Surrogate-model predictions for real and hypothetical materials (not first-principles results).

According to ML-r²SCAN with HSE06 band edges, a vacancy on the O sublattice in SrZn$_2$O$_2$ (I4$_1$/amd) (in the growth regime where the defect forms most readily) (remark: further charges may be stable) has a formation energy for E$_F$ in the middle of the band gap of 1.72 eV.

According to an ML model of the study of a defect (r²SCAN, against HSE06's band edges), N on O's site in PbCO3 (P3221) (remark: further charges may be stable) has a defect formation enthalpy at mid-gap E$_F$ under the growth conditions most favourable to the defect of 2.35 eV.

According to an ML model of the study of a defect (r²SCAN, against HSE06's band edges), a H interstitial in Tl$_4$CaO$_3$ (R$\bar{3}$m) (remark: further charges may be stable) has a defect formation enthalpy at mid-gap E$_F$ under the growth conditions most favourable to the defect of 0.67 eV.

According to ML-r²SCAN with HSE06 band edges, Mg on Y's site in SrY4O7 (C2/c) (in the growth that favours it most) (remark: further charges may be stable) has a formation energy for E$_F$ in the middle of the band gap of 0.63 eV.